At the ML-r2SCAN+rVV10 level, amorphous Hf77N16Ta7 oxide (remark: a learned potential made the glass) shows an E of 139 GPa.
According to ML-r2SCAN+rVV10, amorphous Si0.65P0.13Al0.12Mg0.1O0.553N0.902 (remark: a learned potential made the glass) has an E of 180 GPa.
At the ML-r2SCAN+rVV10 level, amorphous La57Ca43 oxide (remark: a learned potential made the glass) shows an E of 70 GPa.
At the ML-r2SCAN+rVV10 level, amorphous 67HfO2·22MgO·11ZnO (remark: a learned potential made the glass) shows an E of 141 GPa.
According to ML-r2SCAN+rVV10, amorphous Ge25As29Se29S17 (remark: a learned potential made the glass) has an E of 22.9 GPa.
At the ML-r2SCAN+rVV10 level, amorphous Ge23Te53Se24 (remark: a learned potential made the glass) shows an E of 17.8 GPa.
According to ML-r2SCAN+rVV10, amorphous Ge52Ga18Mg15Fe15 oxide (remark: a learned potential made the glass) has an E of 81 GPa.
At the ML-r2SCAN+rVV10 level, amorphous 74B2O3·26Al2O3 (remark: a learned potential made the glass) shows an E of 46.1 GPa.
At the ML-r2SCAN+rVV10 level, amorphous Hf0.46Si0.3Ti0.24O1.021N0.653 (remark: a learned potential made the glass) shows an E of 148 GPa.
According to ML-r2SCAN+rVV10, amorphous 86ZrO2·14SiO2 (remark: a learned potential made the glass) has an E of 129 GPa.
At the ML-r2SCAN+rVV10 level, amorphous Ba0.62La0.3Ta0.08O0.38N0.594 (remark: a learned potential made the glass) shows an E of 37.8 GPa.
At the ML-r2SCAN+rVV10 level, amorphous Zr8Si61O6H25 (density 1.870 g/cm³) (remark: a learned potential made the glass) shows an E of 64 GPa.
At the ML-r2SCAN+rVV10 level, amorphous B67N33 (density 1.743 g/cm³) (remark: a learned potential made the glass) shows an E of 140 GPa.
At the ML-r2SCAN+rVV10 level, amorphous Fe44Te30Pb26 oxide (remark: a learned potential made the glass) shows an E of 45.0 GPa.
At the ML-r2SCAN+rVV10 level, amorphous Bi73Co27 oxide (remark: a learned potential made the glass) shows an E of 45.4 GPa.
According to ML-r2SCAN+rVV10, amorphous Sb40Si43S17 (remark: a learned potential made the glass) has an E of 48.1 GPa.
According to ML-r2SCAN+rVV10, amorphous Si44H56 at 1.760 g/cm³ (remark: a learned potential made the glass) has an E of 42.4 GPa.
At the ML-r2SCAN+rVV10 level, amorphous 41.9ZrO2·19.8In2O3·38.3TiO2 (remark: a learned potential made the glass) shows an E of 121 GPa.
According to ML-r2SCAN+rVV10, amorphous Si48Ge27Te25 (remark: a learned potential made the glass) has an E of 60 GPa.
At the ML-r2SCAN+rVV10 level, amorphous 77Al2O3·23HfO2 (remark: a learned potential made the glass) shows an E of 161 GPa.
According to ML-r2SCAN+rVV10, amorphous Ti45Ta33Pb22 oxide (remark: a learned potential made the glass) has an E of 77 GPa.
According to ML-r2SCAN+rVV10, amorphous Si0.67La0.33O0.699N0.757 (remark: a learned potential made the glass) has an E of 115 GPa.
At the ML-r2SCAN+rVV10 level, amorphous Ti66H34 (density 2.102 g/cm³) (remark: a learned potential made the glass) shows an E of 112 GPa.
At the ML-r2SCAN+rVV10 level, amorphous 80.2SiO2·13Sc2O3·6.8HfO2 (remark: a learned potential made the glass) shows an E of 74 GPa.